Estimated by a model fitted to DFT

{"compound": "cubic AlAs (111)B/cubic ZnSe (111)A junction", "method": "estimated r²SCAN+rVV10", "work of separation [J/m²]": 2.12}
{"compound": "W (110)/Ta₂Si (112) stack", "method": "estimated r²SCAN+rVV10", "remark": "this method has passed no lab check, and failed one on pairs that react", "work of separation [J/m²]": 4.84}
{"compound": "tetragonal ZrAl₃ (001)/orthorhombic ZrSi₂ (010) junction", "method": "estimated r²SCAN+rVV10", "work of separation [J/m²]": 3}
{"compound": "trigonal PtTe₂ (0001)/trigonal InSiTe₃ (0001) junction", "method": "estimated r²SCAN+rVV10", "remark": "this method failed a lab check: work of separation", "work of separation [J/m²]": 0.41}
{"compound": "cubic Fe (110)/tetragonal SrO₂ (001) junction", "method": "estimated r²SCAN+rVV10", "remark": "this method failed a lab check: work of separation", "work of separation [J/m²]": 4.12}
{"compound": "tetragonal CuAu (101)/TiSi₂ (010) (Cmcm) junction", "method": "estimated r²SCAN+rVV10", "work of separation [J/m²]": 2.86}
{"compound": "Fm-3m InTe(100) on P6/mmm AlB2(10-12)", "method": "estimated r²SCAN+rVV10", "work of separation [J/m²]": 0.93}
{"compound": "orthorhombic RuSb₂ (110)/tetragonal MgF₂ (110) junction", "method": "estimated r²SCAN+rVV10", "work of separation [J/m²]": 0.35}